Estimated by a model fitted to DFT

ML-r²SCAN+rVV10 predicts that Mg(0001) on HfO2(210) (polar orthorhombic hafnia structure) (remark: this method failed a lab check: a work of adhesion's change between two substrates) has a W_sep of 1.15 J m-2. ML-r²SCAN+rVV10 gives the rhodium (001)–lanthanum indate (010) interface (remark: this method failed a lab check: a work of adhesion's change between two substrates) a W_sep of 2.41 J m-2. ML-r²SCAN+rVV10 predicts that the magnesium (0001)–Si-terminated trivanadium silicide (111) interface (remark: this method has passed no lab check, and failed one on pairs that react) has a W_sep of 2.05 J m-2. ML-r²SCAN+rVV10 gives Cmcm HfTe5(021) on R-3c InF3(01-12) (remark: this method failed a lab check: work of separation) a W_sep of 0.4 J m-2.